Estimates, from a fitted model

For each compound: ML-estimated lattice constant a [Å]; ML-estimated formation enthalpy [eV atom⁻¹]; ML-estimated thermal conductivity k [W/(cm K)]; ML-estimated atomic volume [Å³]
B2CTb [R-3m] = 5.32, -0.59, 0.324, 11.09
Co0.26Zn0.74Fe2O4 [Fd-3m] = 8.7, -1.7, 0.066, 10.60
Sr0.5Ca0.5SnO3 [I4/mcm] = 6.15, -2.6, 0.0296, 12.81
Fe1.83V0.874Co0.046I1.25 [Fm-3m] = 6.9, -0.28, 0.0226, 19.74
K21Ba3Te12O16 [R-3c] = 9.4, -1.6, 0.0096, 28.1
Gd3Si8Ge4 [Fm-3m] = 5.26, -0.36, 0.166, 19.07
La0.24Sr0.76Fe0.75Ni0.25O3 [R-3c] = 5.03, -2.4, 0.0217, 11.92
Mn2.152Cu0.538Fe0.62Ge [P63/mmc] = 5.22, -0.14, 0.060, 13.09
Cs4ZnAs2 [R-3m] = 6.15, -0.56, 0.0068, 44.3
Lu0.2Sm0.8VO4 [I41/amd] = 7.3, -3.2, 0.068, 13.83
PrLiGe [P4/nmm] = 5.19, -0.74, 0.0228, 22.3
W3Pd2O [P4132] = 6.9, -0.34, 0.072, 13.82
Mn3In0.4Cu0.6N0.87 [Pm-3m] = 4.02, -0.21, 0.098, 12.42
Nd0.02Dy0.98RhBi [P-62m] = 7.6, -0.8, 0.0485, 22.1
LiBrO2 [P42/ncm] = 4.91, -0.8, 0.0203, 15.06
Gd3TaO7 [Fm-3m] = 7.9, -3.7, 0.0120, 13.66
V3K3NaF20 [P63/m] = 7.9, -2.9, 0.0128, 15.11
La0.2Dy0.8Au0.936Sb2 [P4/nmm] = 4.50, -0.74, 0.132, 24.2
BaYMnRuS6 [I4/mcm] = 9.2, -1.5, 0.0122, 21.4
Co3Mo3C0.48N0.52 [Fd-3m] = 11.8, -0.13, 0.0339, 11.93
SiPtW2 [P4/mmm] = 4.16, -0.26, 0.143, 14.56
BrH4ClO4 [I41/a] = 7.1, -0.31, 0.0099, 12.89
Hf8.4IrCd4.6 [P63/mmc] = 7.2, -0.27, 0.120, 21.0
Co1.16Cu4.84 [Fm-3m] = 4.56, 0.08, 0.81, 11.69
CeMgAl6 [Pm-3m] = 5.20, -0.31, 0.246, 19.68
Yb2Fe12P7 [P-6] = 9.2, -0.67, 0.0368, 12.38
NaZnVF6 [P42/mnm] = 5.58, -3.0, 0.0265, 12.42
SrNb2Ni2S8 [R-3] = 7.6, -1.1, 0.0145, 19.32
ErSiPd3 [Pm-3m] = 5.33, -0.9, 0.122, 16.21
B6SiNiH24C6F6 [P6322] = 8.7, -0.70, 0.0225, 9.22
BeGeAs2 [F-43m] = 5.41, -0.21, 0.390, 19.57
LuDySi [P63/mmc] = 4.37, -0.74, 0.066, 24.0